Estimates, from a fitted model

Columns: ML-estimated linear thermal expansion coefficient [ppm/°C]; ML-estimated bulk modulus B [GPa]; ML-estimated melting point [kelvin]; ML-estimated Debye temperature θ_D [K]; ML-estimated thermal conductivity [W/(m K)]
Zr2NdGe: 10, 80, 1838, 260, 10.2
TiYb2O5: 7.8, 150, 2459, 420, 3.41
Ba0.96Ca0.04CO3: 23, 51, 1378, 320, 1.83
Zr2RbBiO6: 6.7, 120, 1825, 410, 1.73
BiCoB5O10: 7.5, 150, 1281, 620, 3.60
Fd-3m Ca2Al2O7: 10, 180, 1832, 790, 7.0
Cu2MnO3: 10, 90, 1356, 360, 4.85
CeNiS3: 14, 80, 1444, 320, 2.01
Pb3S4: 18, 29, 918, 170, 0.76
V5HgB2: 8, 190, 1905, 490, 25.8
P63/mmc AlTi3Cr2: 10, 130, 1582, 410, 10.3
Tm2GaTeAsS9: 13, 38, 1082, 240, 1.03
In6C3N2: 10, 100, 1085, 310, 8.1
C2/c KLu(SO4)2: 18, 50, 1184, 340, 2.35
Ba3Al2P2Se3S8: 14, 33, 1223, 240, 0.95
Ta2PdO6: 4.2, 210, 1983, 430, 7.0
LiCe2O4: 12, 120, 2023, 410, 3.74
HoSi2Sn: 13, 80, 1307, 300, 26.2
Mn2Os2O7: 6.0, 170, 1612, 440, 5.5
Sc2B: 9, 90, 1758, 490, 24.5
K2Cr2Ge4OsO14: 9, 73, 1531, 380, 2.83
Sr3Tb2Cu2O8: 12, 120, 1996, 400, 3.28
P63/mmc Dy0.99Sc0.01: 10, 41, 1648, 180, 8.9
Si3N3.95O0.05: 2.6, 250, 2331, 980, 54
LuRh8: 9, 220, 2130, 380, 57
BaSnS3: 14, 53, 1295, 270, 1.02
SiTeO4: 11, 54, 1144, 400, 3.17
Ti0.97Sc0.03VO4: 8, 160, 1836, 560, 3.05
Mg23Nd6N: 18, 45, 979, 290, 7.3
FeMoO3: 9, 160, 1554, 450, 5.6
Ba3Ga3As5: 13, 43, 1420, 240, 1.56
RuH8O2F7: 23, 21, 419, 330, 1.74